ML-r2SCAN+rVV10 predicts that an Y6Al3O(110) slab (space group #36) has a work function φ of 3.18 eV. ML-r2SCAN+rVV10 predicts that Hf32.6Y8.1O23.1N36.2 glass (remark: a learned potential made the glass) has a volumetric mass density of 9.10 g cm⁻³. ML-DFT (r2SCAN) predicts that Cs2SnF4 (space group #59) has an effective hole mass of 2.37 m₀. ML-DFT (r2SCAN) predicts that SrCo4Al8 (space group #139) has a plasma energy ħω_p of 3.47 eV. ML-DFT (r2SCAN) gives Sn12.5P11.2In9.2O67 glass (remark: a learned potential made the glass) an εs of 10.8. ML-r2SCAN+rVV10 with HSE06 band edges gives Fm-3m SrTe(100) on I-43m Ca4Al6O13(100) a valence band step from Ca4Al6O13 to SrTe of 3.10 eV. ML-hybrid DFT (HSE06) predicts that KLiBeS2 (space group #119) has an ε∞ of 3.76. ML-DFT (r2SCAN) gives Co and Sb on each other's sites in CoSb3 (space group Im-3) (charge: 0) a ΔE for site exchange of a nearby atom pair of 5.20 eV. ML-r2SCAN+rVV10 with HSE06 band edges predicts that ZrGeO4(001) on an As2Se3(010) substrate has a valence band step from As2Se3 to ZrGeO4 of -2.91 eV. ML-DFT (r2SCAN) gives a Mg6GaTe2(011) slab (space group #71) a work function φ of 3.38 eV. ML-DFT (r2SCAN) predicts that Zr17.6Si8.5Ta4.6Hf2O67.4 glass (remark: a learned potential made the glass) has an εs of 15.6. ML-r2SCAN+rVV10 predicts that ZnSc2Se4 (space group #62) (remark: without LO-TO splitting) has a highest Γ-point phonon frequency of 308 cm^-1.